{"formula": "Sc3NbFeSi4P", "sg": "C2/c", "xc": "ML-r2SCAN", "B0 [GPa]": 127}
{"formula": "Rh₃Co₂Mg₂Ge₄", "sg": "Fmmm", "case": "(010) face", "xc": "ML-r2SCAN", "surface energy per unit area [J m-2]": 1.20}